Ca₃Ge₂As₄(141) surface (space group #14), from the bulk band edges
functional: ML-DFT (r2SCAN)
ionization energy: 4.30 eV

Cs4BeH6 (space group Cm), (210) surface, from the bulk band edges
functional: ML-hybrid DFT (HSE06)
ionization energy: 4.04 eV